Learned estimates of DFT results for real and hypothetical materials (not calculations).

Zn3Pt4Mn (space group I4/mmm) | ML-DFT (r2SCAN) | Drude plasma energy ħΩ_p 4.7 eV
LaYCoBiO6 (space group P1) | ML-r2SCAN+rVV10 | E_f -2.6 eV atom⁻¹
AlPt5B (space group P4/mmm), (112) surface plane | ML-RPBE | CO adsorption energy (RPBE) -1.6 eV
amorphous Zn36In23As22W19 oxide | ML-r2SCAN+rVV10 (remark: a learned potential made the glass) | Young modulus 70 GPa